- Ca₁₂Sc₃As₁₂W₂N₂ in I4/m: ML-DFT-r2SCAN total solar absorptance of an opaque surface 65.8 %
- Co₅P₂ in Ibam: ML-DFT-r2SCAN interband part of Im ε(ω) at a photon energy of 1.5 eV 32.6
- ZrCsAs in P4/nmm: ML-r²SCAN+D4 D(E_F) 0.584 per eV per atom
- Bi₂LiHO₃ in Immm: ML-DFT-r2SCAN ν of the strongest IR band 640 cm-1